Values estimated by a neural network for materials that may not exist (not first-principles results).

Compound & Symmetry & System & Theory & Remark & Result \\
\hline
Bi10MnTe7 & P3m1 & - & ML-r2SCAN+rVV10 & - & predicted band-gap energy 0.00 eV \\
As2S3 & P-1 & point defect In_As & ML-r2SCAN+rVV10 with HSE06 band edges & further charges may be stable & (0/−) charge transition level above the VBM 1.60 eV \\
non-crystalline Ge0.28Si0.26Te0.46 & - & - & ML-HSE & a learned potential made the glass & predicted bandgap without tail states 1.46 eV \\
ordered Sn2.25Ge0.75MoAs6 & P-6m2 & - & ML-r2SCAN+rVV10 & - & plasma frequency 1.16 eV \\